LuBi3O6 (#148) by ML-r2SCAN shifted to the HSE06 gap → Abbe number (νd) 17.4